The following values are all machine-learning estimates of the named functional's results, rather than calculations or measurements. Some random noise has been added.

Based on estimated r2SCAN, the segregation energy (negative when the best interface site is more stable than a site inside the semiconductor) for the Nb3Ge/SiGe (110) interface with substitutional Se on the Si site (remark: an idealized interface) is estimated at about -2.4 eV.
Note on Be on the Ge sublattice at the interface of Ge (110) with an overlayer of HfGe (remark: an idealized interface): segregation energy (minimum dopant energy over interface sites minus its energy within the semiconductor) with estimated r2SCAN is -0.8 eV.
The estimated r2SCAN dopant segregation energy (best interface site relative to the semiconductor interior, negative if the interface is preferred) for N on a host lattice site at an interface site in the NiP3/Si (110) stack (remark: an idealized interface) is -1.7 eV.
The interfacial segregation energy (energy at the preferred interface site, taking the semiconductor interior as zero) that estimated r2SCAN assigns to the Co interstitial at the interface between Re and Si (001) (remark: an idealized interface) is -2.74 eV.
The estimated r2SCAN result for the best-site segregation energy (interface minus semiconductor interior) of an extra Zn atom between lattice sites at the buried interface of In0.9P0.1O1.6-covered Si (001) (remark: an idealized interface; a learned potential made the glass) is about -1.95 eV.
The short answer is that the estimated r2SCAN interfacial segregation energy for the Ni interstitial at the buried interface of Mo2C-covered Si (110) (remark: an idealized interface) is -1.43 eV.
The interface segregation energy (referenced to the dopant inside the semiconductor, negative if the best interface site attracts it) for one Al atom in an interstitial position at the buried interface of Ga0.7La0.3O1.5-covered Si (001) (remark: an idealized interface; a learned potential made the glass), according to estimated r2SCAN, is -3.6 eV.
Estimated r2SCAN best-site segregation energy (interface minus semiconductor interior) for one Bi atom in place of a host Si atom at the junction of YGe and SiGe (001) (remark: an idealized interface): -1.1 eV.
[estimated r2SCAN] The solute segregation energy (energy with the dopant at its preferred interface site less that with it in the semiconductor) for Sn at a site normally held by Ge at the interface that Ge (001) forms with Lu2O3 (remark: an idealized interface; a learned potential made the glass) is -0.1 eV.
The predicted energy of segregation (dopant at the optimal interface site minus dopant in the semiconductor) for a single Sn atom replacing Si located at the Si (001)/ZrOs (relaxed from COD 1523503) boundary (remark: an idealized interface), using estimated r2SCAN, is -0.74 eV.
Density functional theory with estimated r2SCAN puts the segregation energy per atom (most stable interface position minus a position inside the semiconductor) for a single Cl interstitial at the junction of Ru and Si (110) (remark: an idealized interface) at -2.04 eV.
Method: estimated r2SCAN; property: best-site segregation energy (interface minus semiconductor interior); structure: the Te_Si substitutional defect at the junction of PdIn and SiGe (001) (remark: an idealized interface); value: -2.0 eV.
Using estimated r2SCAN, we find that the segregation energy (best interface site versus semiconductor bulk, negative values favour pile-up) for an interstitial Nb atom sitting between the Er film and the Si (111) surface (remark: an idealized interface) is -1.0 eV.
System: Ga occupying one Ge site in the interfacial region of Nb (bcc)/Ge (001) (remark: an idealized interface); functional: estimated r2SCAN; bulk-to-interface segregation energy: about -0.5 eV.
For the interface segregation energy (lowest-energy interface site minus semiconductor bulk site) for the Mo8P5/Si (111) interface with the Zn interstitial (remark: an idealized interface), the estimated r2SCAN value is about -2.14 eV.
The value we adopt for the estimated r2SCAN dopant segregation energy (best interface site relative to the semiconductor interior, negative if the interface is preferred) of one Bi atom in place of a host Si atom at an interface site in the TiRh3/SiGe (110) stack (remark: an idealized interface) is -1.91 eV.
[estimated r2SCAN] The dopant segregation energy (best interface site relative to the semiconductor interior, negative if the interface is preferred) for B on a host lattice site at the SiGe (110) face beneath a layer of Pt2Si (remark: an idealized interface) is 0.5 eV.
Turning to the Co_i defect at an interface site in the Nb (bcc)/Si (001) stack (remark: an idealized interface), the estimated r2SCAN minimum segregation energy (interface minus semiconductor interior, at the most favourable site) amounts to about -3.1 eV.
